Surrogate-model predictions

We ran estimated r²SCAN+rVV10 on Fmmm Rb2P3(111) on P63mc CdS(10-10) and found that its work of separation (WoS) is 0.6 J m⁻².
When Rh(001) on Hf-ended SrHfO3(010) (orthorhombic perovskite structure) is calculated with estimated r²SCAN+rVV10 (remark: this method failed a lab check: a work of adhesion's change between two substrates), the interfacial cleavage energy is 1.7 J m⁻².
When I41/amd MoB(001) on R-3m Sb(0001) is calculated with estimated r²SCAN+rVV10, the work of separation (WoS) is 1.4 J m⁻².
We ran estimated r²SCAN+rVV10 on a TaSi2(0001) [P6_422]/ZrIr3(111) [Pm-3m] junction and found that its work of separation (WoS) is 5.3 J m⁻².
When P4mm BaTiO3(210) on R-3m RbNdS2(10-14) is calculated with estimated r²SCAN+rVV10, the work of separation (WoS) is 1.4 J m⁻².
When a Cs(110) [Im-3m]/LaGaO3(100) [Pnma] junction is calculated with estimated r²SCAN+rVV10 (remark: this method failed a lab check: work of separation), the work of separation (WoS) is 0.6 J m⁻².
When Fm-3m PtSn2(110) on Pm-3m NdHg(111) is calculated with estimated r²SCAN+rVV10, the work of separation (WoS) is 2.1 J m⁻².
When Fm-3m HoTe(100) on I4/mmm Ba2SnO4(001) is calculated with estimated r²SCAN+rVV10 (remark: this method failed a lab check: work of separation), the work of separation (WoS) is 1.1 J m⁻².